# Properties predicted by machine learning for possibly hypothetical materials

According to ML-r²SCAN, MgIr5Zn6 [Immm] has a ħω_p (max) of 5.18 eV.
According to ML-r2SCAN with HSE06 band edges, hydrogen in an interstitial position in Ga3Sr3SbSi2O14 [P321, No. 150] (growth conditions giving the lowest defect formation energy) (remark: further charges may be stable) has a formation energy (charge -1, Fermi level at VBM) of 6.22 eV.
According to ML-r2SCAN shifted to the HSE06 gap, Zr3Y4GeO14 [P1, No. 1] has an Abbe coefficient of 44.0.
At the ML-r2SCAN+rVV10 level, Cu2Sr3O4I2 [I4/mmm, No. 139] (for T = 300 K) shows a median mean free path (MFP) of heat-conducting phonons of 13.3 nm.